Approximate values from a learned model for known or invented materials (not simulated directly)

[ML-r²SCAN+rVV10 with HSE06 band edges] BaO-terminated BaSnO₃(001) with a Ga(010) overlayer: Ec − EF at the interface = -0.47 eV